Surrogate-model predictions

{"compound": "In(101) (I4/mmm)/Ba2ZnAs2(110) (Ibam)", "method": "surrogate r2SCAN+rVV10", "remark": "this method failed a lab check: work of separation", "work of separation [J/m²]": 0.83}
{"compound": "Pd7Se4(100) (P2_12_12)/ZrB12(100) (Fm-3m)", "method": "surrogate r2SCAN+rVV10", "work of separation [J/m²]": 3.13}
{"compound": "Fm-3m ThP(100) on P63/mmc BN(0001)", "method": "surrogate r2SCAN+rVV10", "remark": "this method failed a lab check: work of separation", "work of separation [J/m²]": 0.33}
{"compound": "Cs2TeBr6(111) (Fm-3m)/K2PdCl6(111) (Fm-3m)", "method": "surrogate r2SCAN+rVV10", "work of separation [J/m²]": 0.22}
{"compound": "Hf(10-10) (P6_3/mmc)/CuSe2(010) (Pnnm)", "method": "surrogate r2SCAN+rVV10", "work of separation [J/m²]": 4.33}
{"compound": "Ta2Ni(101) (I4/mcm)/NaN3(11-20) (R-3m)", "method": "surrogate r2SCAN+rVV10", "remark": "this method failed a lab check: work of separation", "work of separation [J/m²]": 0.89}
{"compound": "CuAu(110) (P4/mmm)/LaSb(100) (Fm-3m)", "method": "surrogate r2SCAN+rVV10", "work of separation [J/m²]": 1.66}
{"compound": "FeAl3Si2(100) (Pbcn)/Rh(100) (Fm-3m)", "method": "surrogate r2SCAN+rVV10", "work of separation [J/m²]": 5}